These calculated values have been blurred a little, so none is exact.

Entry for Mg migration by the vacancy mechanism in Al2O3 (C2/m, θ-phase, on Al's site, paired with a vacancy of Al, charge -4): approximate HSE06 migration energy barrier along the [0 1 0] direction = 2.49 eV.
With exchange and correlation described by approximate HSE06 + spin-orbit coupling, the conduction band step from the first layer to the second layer for In0.875Ga0.125P/In0.125Al0.875As on In0.6875Al0.3125P(001) is 0.30 eV.
In the approximate r²SCAN with HSE06 band edges description of an YGa2/diamond(111) Schottky contact (remark: this method failed its lab check), the p-type Schottky barrier height is 1.1 eV.
The approximate HSE06 data give the metastable transition level ε(+/0) measured from the VBM for the Mg(Ga)–Vac(P) center in zinc-blende GaP as 0.68 eV.
Next is Sn on Hf's site next to Sr on Hf's site in monoclinic HfO2 (P21/c) (remark: some electrons of Sn_Hf–Sr_Hf(-4) may be the host's own), where approximate HSE06 puts the E_bind (positive = bound) for E_F at the CBM at about -0.85 eV.
The E_bind (positive = bound) for neutral defects that approximate HSE06 assigns to the C(As)–O(As) center in B3 AlAs is about 2.7 eV.
The value we adopt for the approximate HSE06 transition level ε(0/-) measured from the VBM of the Ga(As)–O(As) center in cubic GaAs is about 0.75 eV.
At the approximate r²SCAN level, the migration barrier for 3D percolation for Ru-vacancy-assisted migration of Ru-site Cr in hcp Ru (P63/mmc, #194) is 2.2 eV.
The approximate r²SCAN prediction for the 3D migration energy E_m (upper bound) of In migration by the vacancy mechanism in Ti (P63/mmc, hcp, on Ti's site, paired with a vacancy of Ti) is about 0.5 eV.
The E_bind (positive = bound) for neutral defects for the Mg(Zn)–Si(Ga) center in InGaZnO4 (P2/m, #10, alloy in an ordered configuration), according to approximate HSE06, is 0.20 eV.
Checked the approximate r²SCAN dopant segregation energy (interface minus Si bulk) for Cu as an interstitial at the interface of Si on Si0.75Ge0.25(001) (1.66×10¹⁴ per cm²) (remark: the alloy is an ordered stand-in) and got -0.1 eV.
The approximate r²SCAN prediction for the interstitial site energy in the bulk-like region of In0.5Ga0.5P, referenced to the main interfacial site of Cl as an interstitial at the interface of In0.5Al0.5P on In0.5Ga0.5P(001) (1.55×10¹⁴ per cm²) is 0.1 eV.
The ΔE_seg (In0.5Al0.5As bulk → interface) for Al- or In-site Be at the In0.5Al0.5As-on-InP(001) interface (1.43×10¹⁴ atoms/cm²), according to approximate r²SCAN, is about -0.1 eV.
This section concerns migration of the Cu interstitial in ordered ferroelectric Hf0.5Zr0.5O2 (Pc, #7, doubly positive, unpaired electrons: 1), whose migration energy barrier along the [1 0 0] direction in approximate r²SCAN is 1.48 eV.
Estimated E_bind (positive = bound) for Hf(Zr)^{×} + Vac(O)^{×} ⇌ (Hf(Zr)-Vac(O))^{×} for the Hf(Zr)–Vac(O) center in m-ZrO2 (approximate HSE06): 0.24 eV.
